Rough figures, taken from calculations and perturbed at random

crystal  space group  system  method  remark  result
zircon-type ZrSiO₄  -  Al–H complex (Al_Si–Hᵢ)  approximate HSE06 hybrid DFT  -  association energy (energy released on pairing) for Al_Si⁻¹ + Hᵢ⁺¹ → (Al_Si–Hᵢ)⁰ 0.68 eV
4H-carborundum  -  C–N complex (C_Si–N_C)  approximate HSE06 hybrid DFT  -  association energy (energy released on pairing) for C_Si⁰ + N_C⁺¹ + 2 e⁻ → (C_Si–N_C)⁻¹ 1.53 eV
zircon-type hafnium(IV) silicate  I4₁/amd  migration of the Ru interstitial, 1+ charge state, unpaired electrons: 1  approximate r2SCAN meta-GGA  If the spin changes on the way, to 3 unpaired electrons, the barrier in r2SCAN could be as low as 1.05 eV; If the spin changes on the way, to 3 unpaired electrons, the barrier in HSE06 could be as low as 1.08 eV  energy barrier for migration along [0 0 1] 1.3 eV
fluorite-type nickel disilicide  Fm3̄m  migration of the N interstitial  approximate r2SCAN meta-GGA  The final single points moved r2SCAN's barrier by +0.14 eV, so it depends on the k-points, or on which electronic state a run finds  barrier to long-range migration in three dimensions 0.32 eV
HfO2  Pca21  Y on Hf's site next to Zr on Hf's site  approximate HSE06 hybrid DFT  -  (0/−1) CTL above the VBM 0.25 eV
monoclinic ZrO2  P21/c  F on O's site next to Hf on Zr's site  approximate HSE06 hybrid DFT  -  association energy (energy released on pairing) for neutral defects -0.04 eV
α-aluminium oxide  R3̄c  F–Zn complex (F_O–Zn_Al)  approximate HSE06 hybrid DFT  -  association energy (energy released on pairing) for Fermi level in the middle of the gap 0.99 eV
alpha-gallium mononitride  -  F–S complex (F_N–S_N)  approximate HSE06 hybrid DFT  -  association energy (energy released on pairing) for F_N⁰ + S_N⁺¹ → (F_N–S_N)⁺¹ 0.91 eV
α-quartz silicon(IV) oxide  P3₂21  C–N complex (C_Si–N_O)  approximate HSE06 hybrid DFT  some electrons of C_Si(-2) may be the host's own; the host may rearrange around C_Si(-2)  association energy (energy released on pairing) for Fermi level at the conduction band minimum 0.17 eV
monoclinic gallia  -  Ca–vacancy complex (Ca_Ga–V_Ga)  approximate HSE06 hybrid DFT  Ca_Ga–v_Ga(0) can rearrange into a lower defect; Ca_Ga–v_Ga can rearrange into a lower defect; v_Ga(+1) can rearrange into a lower defect; the host may rearrange around v_Ga(+1); v_Ga can rearrange into a lower defect  association energy (energy released on pairing) for Ca_Ga⁻¹ + V_Ga⁺¹ → (Ca_Ga–V_Ga)⁰ 1.29 eV
zinc-blende SiGe  F-43m  vacancy of Si next to interstitial H, an ordered alloy  approximate HSE06 hybrid DFT  -  (0/−1) CTL above the VBM 0.1 eV
c-elemental silicon  -  C–N complex (C_Si–N_Si)  approximate HSE06 hybrid DFT  -  (0/−1) CTL above the VBM 0.9 eV
BN  P63/mmc  vanadium migration by the interstitial mechanism, hexagonal, charge +2, unpaired electrons: 3  approximate r2SCAN meta-GGA  -  (0 0 1) in-plane migration barrier 1.62 eV
wurtzite aluminium nitride  P6₃mc  Ge–vacancy complex (Ge_Al–V_Al)  approximate HSE06 hybrid DFT  v_Al can rearrange into a lower defect  association energy (energy released on pairing) for Ge_Al⁺¹ + V_Al⁻¹ → (Ge_Al–V_Al)⁰ 0.88 eV
cubic diamond (carbon)  -  Al–As complex (Al_C–As_C)  approximate HSE06 hybrid DFT  -  association energy (energy released on pairing) for Fermi level at the valence band maximum 0.56 eV